Properties predicted by machine learning.

Ca9Ir4Pt21Rh2 (space group I4/mmm) by ML-DFT-r2SCAN → shear modulus 67 GPa
Mg2ZnF6 (space group Pnnm), (101) surface by ML-DFT-r2SCAN → ionization energy 8.5 eV
K2PtCl6-type (NH4)2ReBr6 by ML-r2SCAN+rVV10 → hole mass 2.7 m_e
glassy Te-Se-B (31 at.% Se and 5 at.% B, balance Te) by ML-r2SCAN+rVV10 (remark: a learned potential made the glass) → density 5.2 g/cm³
Ti4GeC2Sb (space group P-6m2) by ML-DFT-r2SCAN → formation energy -0.8 eV per atom
glassy Zr25.3Al15.5O29.6N29.6 by ML-r2SCAN+rVV10 (remark: a learned potential made the glass) → density 4.8 g/cm³
AlAs(001) covered by RhPb2 by ML-DFT-r2SCAN → interface energy 0.7 J/m²
C27H24NiP2 (space group P1) by ML-r2SCAN+rVV10 → formation energy 0.0 eV per atom
LiB13C2 (space group Imma), Ru atom occupying a C lattice site by ML-DFT-HSE06 (remark: further charges may be stable) → transition level above valence band (+1/0) 0.9 eV
K3SbO3 (space group P2_13), at 300 K by ML-r2SCAN+rVV10 → isotopically pure lattice thermal conductivity 0.8 W/(m K)
amorphous Si74Sc19Y7 oxynitride with 6% N by ML-DFT-HSE06 (remark: a learned potential made the glass) → predicted gap with tail states 5.1 eV
KFeSe2 (space group C2/c), Se vacancy, in the growth that favours it most by ML-r2SCAN+rVV10 with HSE06 band edges (remark: further charges may be stable) → formation energy with Fermi level in mid gap 1.6 eV